Estimates from a network trained on simulations for known or invented materials (not calculations).

When Zn2HgGe9Te5Se7 (space group Cm) is calculated with ML-hybrid DFT (HSE06), the estimated band gap is 0.9 eV.
We ran ML-DD-r2SCANH with spin-orbit coupling on SrAl2S4 (space group Cccm) and found that its estimated band gap is 5.8 eV.
When Sm6TeO12 (space group R-3) is calculated with ML-hybrid DFT (HSE06) (remark: 4f levels left out), the estimated band gap is 4.6 eV.
We ran ML-hybrid DFT (HSE06) on Cs7Ag14Pd3Cl12F24 (space group P4/mbm) and found that its estimated band gap is 0.0 eV.
We ran ML-hybrid DFT (HSE06) on Cd2Ca2SeTe3 (space group C2) and found that its estimated band gap is 2.6 eV.
We ran ML-hybrid DFT (HSE06) on Ra3Ho4O9 (space group C2/c) (remark: 4f levels left out) and found that its estimated band gap is 4.7 eV.
When BaLaTiN3 (space group C2/c) is calculated with ML-hybrid DFT (HSE06), the estimated band gap is 2.2 eV.
We ran ML-HSE06 with spin-orbit coupling on MgSn4Te5 (space group I-4m2) and found that its estimated band gap is 0.2 eV.